Compound, Space group, Functional, Result
Ta2O, "R3m, rhombohedral", ML-hybrid DFT (HSE06), estimated band gap 0.00 eV
TlFeBr6, C2/m, ML-r²SCAN+rVV10, mean electron effective mass 2.26 m_e